* HgAg2SiTe2Se2 in C2: ML-r²SCAN+rVV10 mh* 0.72 m₀